Estimates, from a fitted model

Columns: ML-estimated unit-cell parameter c [ångströms]; ML-estimated temperature of fusion [K]; ML-estimated formation enthalpy [eV/at.]
I-42d LiZn4As3O12 10.8, 1300, -1.76
I4/mcm SmRh9Sr4 9.6, 1600, -0.34
I4cm Ba5Bi3F19 10.8, 1100, -3.35
I4/mmm BaSi2Ir2 11.6, 2100, -0.85
I4/mcm Fe5PIn2 7.6, 1300, -0.10
I4/mmm La2As 17.7, 2000, -1.15
P63/mmc Fe3CoRu2O9 10.9, 1500, -1.46
I4/mmm LuFe1.36Ni0.64Si2 11.2, 1700, -0.67
I4/mmm Ca0.4Sr0.6Co1.87As2 12.4, 1400, -0.63
R-3m KTm0.25Dy0.75S2 24.2, 1900, -2.15
R-3 Y2FeCuO6 12.5, 1700, -2.63
P-3m1 AlH 4.18, 690, -0.03
P-6 Tm2Fe12P7 3.28, 1600, -0.67
P63/mmc Nb2Zn2N 11.8, 1700, -0.63
P4/nmm PdSb2Sm 9.8, 1500, -0.92
I4/mmm ZrC2 5.8, 2800, -0.44